Properties predicted by machine learning for known or invented materials (not calculations).

[ML-r²SCAN] triclinic MoAl₂O₆ [No. 1]: predicted band gap = 2.56 eV
[ML-r2SCAN+rVV10] cubic SrS(100) on hexagonal TaSi₂(0001) (remark: this method failed a lab check): W_sep = 1.00 J m⁻²